Surrogate-model predictions

Cu2O, Br in interstitial configuration with charge -1, cuprite by surrogate r2SCAN → migration barrier 0.23 eV
Si2N2O [Cmc21], C migration by the interstitial mechanism, orthorhombic, charge -2 by ML-predicted r2SCAN → migration barrier 1.9 eV